Output of a DFT surrogate for real and hypothetical materials (not simulated directly):

Compound	Space group	Theory	Single-crystal elastic constant C33 [GPa]
La2MgCoZn	P4/mmm	ML-r2SCAN	105
Mn2ZrO6	P-31m	ML-r²SCAN+U	318
MgSc2O4	Cm	ML-r2SCAN	272
PbCaF4	P4/nmm	ML-r²SCAN+rVV10	98
Pd5SnBi	P4/mmm	ML-r2SCAN	171
TiPb2O5	Cmcm	ML-r²SCAN+U	198
U3Ru2WSe3O21	Fdd2	ML-r2SCAN	101
SrLaPtAu3	C2/m	ML-r2SCAN	103